Estimates for ideal, clean interfaces

Q: What does estimated r2SCAN+rVV10 give for cubic ScAl3(100) on tetragonal ZnGeAs2(100) (remark: this method failed a lab check: work of separation)?
A: The work per unit area to separate the interface into two free surfaces is 1.76 J m⁻².